These calculated values have been blurred a little, so none is exact.

Q: What is the approximate r2SCAN with HSE06 band edges Schottky barrier Φ_p for the La2Ni3/InGaP2(110) interface (remark: this method failed its lab check)? A: about 1.0 eV.
[approximate r2SCAN with HSE06 band edges] The Schottky barrier Φ_p for the MoP/Si(100) interface (remark: this method failed its lab check) is 0.56 eV.
Checked the approximate r2SCAN with HSE06 band edges Schottky barrier Φ_p for the PdSi/ZnO(10-10) interface (remark: this method failed its lab check) and got 2.07 eV.
Based on approximate r2SCAN with HSE06 band edges, the Schottky barrier Φ_p for crystalline NiRh on amorphous HfO2 with 7 O/nm² between them (remark: a learned potential made the glass; doubtful) is estimated at 1.59 eV.
The short answer is that the approximate r2SCAN+rVV10 with HSE06 band edges Schottky barrier Φ_p for a cubic CoSi2(110)/orthorhombic Sr2Si(100) Schottky contact (remark: this method failed a lab check: a barrier's change between two metals on one substrate) is 0.06 eV.
